Estimates for ideal, clean interfaces

Within ML-r²SCAN+rVV10, P63/mmc Os(0001) on Pa-3 PdAs2(111) is found to have a work of separation per unit area of 3.64 J/m^2.
Within ML-r²SCAN+rVV10, Fm-3m CoSi2(111) on Fd-3m YNi2(111) is found to have a work of separation per unit area of 3.69 J/m^2.
Pm-3m YMg(110) on Pm-3m SrTiO3(100) was studied in ML-r²SCAN+rVV10 (remark: this method failed a lab check: work of separation), where its work of separation per unit area equals 1.95 J/m^2.
Within ML-r²SCAN+rVV10, the ZrSi₂ (010)/NdSe₂ (100) interface (remark: this method failed a lab check: work of separation) is found to have a work of separation per unit area of 1.66 J/m^2.
Within ML-r²SCAN+rVV10, the Pd₂B (010)/IrGe (011) interface is found to have a work of separation per unit area of 2.27 J/m^2.
Within ML-r²SCAN+rVV10, F-43m BAs(100) on P4/mbm KAlF4(001) is found to have a work of separation per unit area of 0.15 J/m^2.
Pm-3m TmTl(111) on P-3m1 SrMg2N2(0001) was studied in ML-r²SCAN+rVV10 (remark: this method failed a lab check: work of separation), where its work of separation per unit area equals 1.38 J/m^2.
the Ac (111)/zinc-blende BN (110) interface was studied in ML-r²SCAN+rVV10 (remark: this method failed a lab check: work of separation), where its work of separation per unit area equals 1.43 J/m^2.
Within ML-r²SCAN+rVV10, the HfN (100)/LaOF (001) interface (remark: this method failed a lab check: work of separation) is found to have a work of separation per unit area of 1.54 J/m^2.
the TaO₂ (100)/MgB₉N (011̄5) interface was studied in ML-r²SCAN+rVV10 (remark: this method failed a lab check: work of separation), where its work of separation per unit area equals 1.61 J/m^2.
Fm-3m AcH2(110) on P63/mmc TaS2(0001) was studied in ML-r²SCAN+rVV10, where its work of separation per unit area equals 2.03 J/m^2.
the LuRh₂ (110)/V (110) interface was studied in ML-r²SCAN+rVV10, where its work of separation per unit area equals 5.17 J/m^2.
Within ML-r²SCAN+rVV10, P63/mmc Ti2AlC(0001) on R-3m CdCN2(01-12) (remark: this method failed a lab check: work of separation) is found to have a work of separation per unit area of 3.52 J/m^2.
Fd-3m Pd13Te3(100) on Pn-3m SiC2N4(100) was studied in ML-r²SCAN+rVV10 (remark: this method failed a lab check: work of separation), where its work of separation per unit area equals 0.88 J/m^2.
the hexagonal MoS₂ (0001)/Rb₂Se (110) interface was studied in ML-r²SCAN+rVV10, where its work of separation per unit area equals 0.31 J/m^2.
the PbSe (100)/KrF₂ (101) interface was studied in ML-r²SCAN+rVV10, where its work of separation per unit area equals 1.52 J/m^2.